Formula; Functional; Remark; Work of separation [J/m²]
K(110)/Sr-terminated SrHfO3(010); ML-r²SCAN+rVV10; this method failed a lab check; 0.41
RuAl(110) on KMgF3(110) (cubic perovskite structure); ML-r²SCAN+rVV10; this method failed a lab check; 0.59
Sb(0001)/Ta-terminated Ta2AlC(0001); ML-r²SCAN+rVV10; this method failed a lab check; 2.11
Ru(0001) on KBr(110) (rock salt structure); ML-r²SCAN+rVV10; this method failed a lab check; 0.58
Cu(111)/Mg2SiO4(100); ML-r²SCAN+rVV10; this method failed a lab check; 0.89
Cu(111)/Si2N2O(110); ML-r²SCAN+rVV10; this method failed a lab check; 1.63
Pb(001) on MgGa2O4(001) (spinel structure); ML-r²SCAN+rVV10; this method failed a lab check; 0.42
Mg(0001)/rutile-type TiO2(110); ML-r²SCAN+rVV10; this method failed a lab check; 2.04
Ca(001) on ZrSiO4(101) (zircon structure); ML-r²SCAN+rVV10; this method failed a lab check; 1.55
Pd(111)/WB(112); ML-r²SCAN+rVV10; this method failed a lab check; 4.21
Rh(111)/LaScO3(100); ML-r²SCAN+rVV10; this method failed a lab check; 1.64
Zr(0001) on ZrO2(101) (tetragonal zirconia structure); ML-r²SCAN+rVV10; this method failed a lab check; 2.39